Estimated by a model fitted to DFT

We ran estimated r²SCAN+rVV10 on a P63/mmc Ti(10-10)/Fm-3m CaS(100) stack (remark: this method failed a lab check: work of separation) and found that its work of separation is 1.4 J/m². When an I41/amd YSi2(001)/I-42d CuPN2(101) stack is calculated with estimated r²SCAN+rVV10 (remark: this method failed a lab check: work of separation), the work of separation is 2.5 J/m².